Estimates, from a fitted model

# ML-estimated band gap [eV]
Ag3Ce2KNd2Te9 | 0.8
EuLi0.8Ag0.2PSe4 | 2.0
CdCs2Ge3O8 | 4.4
MgLa2ZrO6 | 5.2
Cs3In0.54Br9Bi1.46 | 2.6
BiCaFS2 | 1.1
Al0.66Sc0.34N | 4.6
Co1.9Cu0.1O3 | 1.3
Fddd Cs2Na2S4Sn | 3.1
Na2.7Rb0.3InAs2 | 0.9
Ba2CaAl1.3Ga0.7As4 | 1.0
Cc Ag2Ga2GeSe6 | 1.9
HO5PSn3 | 3.0
ordered Li1.5Cs0.5Te (C2/m) | 3.1
B12BiLi4O24 | 3.5
CuGaS4 | 1.9